Machine-learning estimates, not calculations

Crystal & Functional & Remark & Work of separation [J m-2] \\
\hline
P6/mmm YSi$_2$ (10-11)/4H SiC (11-20) interface & estimated r2SCAN+rVV10 & this method failed a lab check: work of separation & 2 \\
TiN (001)/SiO$_2$ (100) (rutile type) interface & estimated r2SCAN+rVV10 & this method failed a lab check: a work of adhesion's change between two substrates & 0.6 \\
Pnma Sr$_2$Sn (001)/Pnma NaMgF$_3$ (010) interface & estimated r2SCAN+rVV10 & - & 0.6 \\
Cmcm ZrSi$_2$ (021)/Immm Sr$_2$PdO$_3$ (001) interface & estimated r2SCAN+rVV10 & this method failed a lab check: work of separation & 1.3 \\
Im-3m W (110)/P6$_3$/mmc Pt$_2$Si$_3$ (0001) interface & estimated r2SCAN+rVV10 & - & 4 \\
I41/amd Sn(110) on Pm-3m ZrRh3(100) & estimated r2SCAN+rVV10 & - & 3.6 \\
Cmcm BaPd (010)/Cmcm ScSi (010) interface & estimated r2SCAN+rVV10 & - & 1 \\
Fm-3m VN(100) on I41md TaP(001) & estimated r2SCAN+rVV10 & - & 3.6 \\
P4$_2$/mnm RuO$_2$ (100)/P6$_3$/mmc AgCoO$_2$ (0001) interface & estimated r2SCAN+rVV10 & this method failed a lab check: work of separation & 1.4 \\
P6/mmm VB$_2$ (10-12)/P6$_3$/mmc Hf (10-10) interface & estimated r2SCAN+rVV10 & - & 5.2 \\
P-3m1 TiSe2(0001) on Im-3m Na(100) & estimated r2SCAN+rVV10 & - & 1.2 \\
Fm-3m Pb (110)/Imma BaPbO$_3$ (121) interface & estimated r2SCAN+rVV10 & this method failed a lab check: work of separation & 1.4 \\
P6$_3$/mmc TlInS$_2$ (10-12)/Pnma MoO$_3$ (100) interface & estimated r2SCAN+rVV10 & - & 0.3 \\
R-3m KErS$_2$ (10-14)/F-43m AlAs (110) interface & estimated r2SCAN+rVV10 & - & 0.7 \\
Fm-3m ThN (110)/P6$_3$/m Nb$_3$Te$_4$ (10-10) interface & estimated r2SCAN+rVV10 & - & 2.2 \\
C2/c Cu6Sn5(001) on P42/n Zr3Si(100) & estimated r2SCAN+rVV10 & - & 3 \\
Pm-3m CoGa(110) on Fm-3m Au(100) & estimated r2SCAN+rVV10 & - & 2.7 \\